Provenance: each value below was estimated by a machine-learned model emulating the named method, and none was calculated or measured. Some random noise has been added.

Evaluating the binding energy for an interstitial Na atom and an extra vanadium atom between lattice sites in adjacent positions in the Ge lattice (remark: all defects neutral) with ML-HSE06 gives 0.7 eV.
The value we adopt for the ML-HSE06 stepwise interstitial binding energy of interstitial Zr bound to a dopant-vacancy complex of composition Mg2V in Si (Fd-3m) (remark: all defects neutral) is 1.71 eV.
With exchange and correlation described by ML-HSE06, the neutral complex binding energy for the first-neighbour pair formed by Cd on a host lattice site and the Ag interstitial in Ge (Fd-3m) is about 1.5 eV.
The ML-HSE06 value of the defect-defect binding energy for In at a site normally held by Ge directly beside the Al_Ge substitutional defect in germanium (remark: all defects neutral) is about 0.0 eV.
The table lists the ML-HSE06 interstitial detachment energy (cost of moving the added interstitial far from the cluster, all species neutral) for interstitial Pt attached to a vacant site bordered by three S in substitutional positions in germanium as 2.1 eV.
Applied to a single Cr interstitial added to the Be2V complex in Ge, ML-HSE06 gives the interstitial binding energy (relative to the existing neutral cluster and a distant neutral interstitial, positive if bound) as 2.1 eV.
